Estimated by a model fitted to DFT

compound & method & ideal work of separation (W_sep) [J m⁻²] \\
\hline
rutile RuO2 (101)/NaTl-type LiGa (111) interface & surrogate r2SCAN+rVV10 & 2.04 \\